ML-r²SCAN gives Nb14RhTa (space group P4/mmm, no. 123) a 700–1350 nm absorption cross section per volume of a sphere in water in the small-particle limit of 3.62 μm²/μm³.
ML-r²SCAN predicts that Ca3Cu4Si2 (space group C2/m, no. 12) has a 700–1350 nm absorption cross section per volume of a sphere in water in the small-particle limit of 5.41 μm²/μm³.
ML-r²SCAN predicts that La2YBiPd2 (space group C2/m) has a 700–1350 nm absorption cross section per volume of a sphere in water in the small-particle limit of 6.05 μm²/μm³.
ML-r²SCAN gives Ir6MgZn (space group Fm-3m, no. 225) a 700–1350 nm absorption cross section per volume of a sphere in water in the small-particle limit of 2.35 μm²/μm³.
ML-r²SCAN gives GeIrSr2 (space group Amm2, no. 38) a 700–1350 nm absorption cross section per volume of a sphere in water in the small-particle limit of 5.87 μm²/μm³.
ML-r²SCAN gives AuCu3Mo16V4 (space group P4/mmm, no. 123) a 700–1350 nm absorption cross section per volume of a sphere in water in the small-particle limit of 3.00 μm²/μm³.
ML-r²SCAN predicts that NiRhP6 (space group C2/m) has a 700–1350 nm absorption cross section per volume of a sphere in water in the small-particle limit of 3.86 μm²/μm³.
ML-r²SCAN gives ZrTiCo (space group Pnma) a 700–1350 nm absorption cross section per volume of a sphere in water in the small-particle limit of 4.44 μm²/μm³.
ML-r²SCAN gives AlBiMg6 (space group P4/mmm, no. 123) a 700–1350 nm absorption cross section per volume of a sphere in water in the small-particle limit of 2.94 μm²/μm³.
ML-r²SCAN gives MgZrTi7AlCu (space group Cmmm) a 700–1350 nm absorption cross section per volume of a sphere in water in the small-particle limit of 4.16 μm²/μm³.
ML-r²SCAN predicts that Ca12Hf3Zr (space group P4/mmm, no. 123) has a 700–1350 nm absorption cross section per volume of a sphere in water in the small-particle limit of 6.40 μm²/μm³.
ML-r²SCAN gives VRh6Ga (space group R-3m) a 700–1350 nm absorption cross section per volume of a sphere in water in the small-particle limit of 2.12 μm²/μm³.
ML-r²SCAN gives InTa2Nb2 (space group Cm) a 700–1350 nm absorption cross section per volume of a sphere in water in the small-particle limit of 4.39 μm²/μm³.
ML-r²SCAN predicts that Sc3Au2Zn9 (space group Immm) has a 700–1350 nm absorption cross section per volume of a sphere in water in the small-particle limit of 4.39 μm²/μm³.
ML-r²SCAN gives MgGa4 (space group I4/m) a 700–1350 nm absorption cross section per volume of a sphere in water in the small-particle limit of 0.97 μm²/μm³.
ML-r²SCAN gives YFeRh6 (space group P4/mmm) a 700–1350 nm absorption cross section per volume of a sphere in water in the small-particle limit of 2.57 μm²/μm³.